Calculated results with some random noise added

Q: What does approximate HSE06 give for the C-Ge pair (C(Al)–Ge(Al)) in alpha-aluminum oxide in No. 167?
A: The E_b for Fermi level in the middle of the gap (positive if bound) is 0.16 eV.